Calculated results with some random noise added

compound & system & method & remark & result \\
\hline
corundum aluminium oxide & interstitial In (In_i) diffusion, q = +1 & approximate HSE & - & migration barrier Em in the [0 0 1] direction 1.21 eV \\
monoclinic hafnium dioxide & interstitial Au (Au_i) diffusion, q = -1 & approximate r²SCAN & The r2SCAN search in 96 sites also met a path whose top is at only about 1.6 eV & (1 0 0) in-plane migration barrier 2.49 eV \\